Machine-learning estimates, not calculations

I4/mcm CoSn2(101) on Cmcm VB(111) by ML-r²SCAN+rVV10 → work of separation per unit area 2.69 J/m²
Tb₂O₂Te(101) (I4/mmm)/NaScO₂(10-14) (R-3m) by ML-r²SCAN+rVV10 → work of separation per unit area 0.94 J/m²
NiAl(111) (Pm-3m)/MnIr(101) (P4/mmm) by ML-r²SCAN+rVV10 → work of separation per unit area 3.97 J/m²
Pd(111) on Ca-ended CaTiO3(010) (orthorhombic perovskite structure) by ML-r²SCAN+rVV10 (remark: this method failed a lab check: a work of adhesion's change between two substrates) → interface separation energy 1.2 J/m²
CdCN₂(01-12) (R-3m)/ZrO₂(110) (Fm-3m) by ML-r²SCAN+rVV10 → work of separation per unit area 1.69 J/m²
Fm-3m YSe(100) on P21/m HfTe3(001) by ML-r²SCAN+rVV10 → work of separation per unit area 1.21 J/m²
P63/mmc Ti2AlC(0001) on P-3m1 SnS2(0001) by ML-r²SCAN+rVV10 (remark: this method failed a lab check: work of separation) → work of separation per unit area 3.95 J/m²
Nb₂B₃(010) (Cmcm)/PtSn₂(111) (Fm-3m) by ML-r²SCAN+rVV10 → work of separation per unit area 2.48 J/m²
P4/mmm CuAu(110) on P-6m2 TaN(10-11) by ML-r²SCAN+rVV10 → work of separation per unit area 3.76 J/m²
P63/mmc Ho(0001) on P4/mmm MnPt(101) by ML-r²SCAN+rVV10 → work of separation per unit area 3.4 J/m²
Fm-3m HfN(100) on Pnma IrSi(101) by ML-r²SCAN+rVV10 → work of separation per unit area 2.7 J/m²
Ce(001) on MoSi2(110) (molybdenum disilicide structure) by ML-r²SCAN+rVV10 (remark: this method has passed no lab check, and failed one on pairs that react) → interface separation energy 2.93 J/m²
LaPO₄(001)–Ni(111) interface by ML-r²SCAN+rVV10 (remark: this method failed a lab check: a work of adhesion's change between two substrates) → interface separation energy 0.94 J/m²
I4/mmm RbAgO(110) on P212121 BaGeO3(001) by ML-r²SCAN+rVV10 → work of separation per unit area 0.53 J/m²
P4/mbm V3B2(100) on Fdd2 Sr3P4(110) by ML-r²SCAN+rVV10 (remark: this method failed a lab check: work of separation) → work of separation per unit area 2.78 J/m²
P63/mmc V2AlC(0001) on P-3m1 SrMg2Bi2(10-11) by ML-r²SCAN+rVV10 (remark: this method failed a lab check: work of separation) → work of separation per unit area 1.92 J/m²
Co₂MnSi(110) (Fm-3m)/WC(10-11) (P-6m2) by ML-r²SCAN+rVV10 → work of separation per unit area 4.11 J/m²
WP₂(111) (Cmc2₁)/Pt₂Si₃(0001) (P6₃/mmc) by ML-r²SCAN+rVV10 → work of separation per unit area 2.34 J/m²
YSi(001) (Cmcm)/Pa(110) (I4/mmm) by ML-r²SCAN+rVV10 → work of separation per unit area 2.7 J/m²
ZrRu(110) (Pm-3m)/Na₃As(10-10) (P6₃/mmc) by ML-r²SCAN+rVV10 (remark: this method failed a lab check: work of separation) → work of separation per unit area 1.23 J/m²
PtAl(111) (P2₁3)/Ge(111) (Fd-3m) by ML-r²SCAN+rVV10 (remark: this method failed a lab check: work of separation) → work of separation per unit area 2.83 J/m²
La(111) on MoC(10−10) (tungsten carbide structure) by ML-r²SCAN+rVV10 (remark: this method has passed no lab check, and failed one on pairs that react) → interface separation energy 3.68 J/m²
InSe(0001) (P6₃/mmc)/Ge₂As₂Te₅(0001) (P-3m1) by ML-r²SCAN+rVV10 → work of separation per unit area 0.27 J/m²
P6/mmm LaCu2(0001) on Fm-3m HfO2(111) by ML-r²SCAN+rVV10 (remark: this method failed a lab check: work of separation) → work of separation per unit area 1.17 J/m²